Machine-learned estimates follow: all values approximate what the named method would give, and none is a calculation or measurement. Some random noise has been added.

As for the complex formed when a single Mn interstitial joins a single Te4V defect in Si, the interstitial trapping energy (energy before capture minus energy after, neutral charge states throughout) with ML-predicted HSE06 comes out at 0.32 eV.
For the pair binding energy for interstitial Fe adjacent to a single C interstitial in SiGe (F-43m) (remark: all defects neutral), the ML-predicted HSE06 value is 1.6 eV.
Question: For an interstitial N atom at the junction of ScPd3 (relaxed from COD 1523568) and Si(111) (remark: an idealized interface), what is the segregation energy per dopant atom in ML-predicted r2SCAN? Answer: -1.6 eV.
For Au(001) on CaMoO4(001) (scheelite structure) with Cl at a coverage of 0.62 ML trapped beneath the film (remark: this method failed a lab check: a work of adhesion's change between two substrates), the work of separation after relaxation expected from ML-predicted r2SCAN+rVV10 is about 0.37 J/m2.
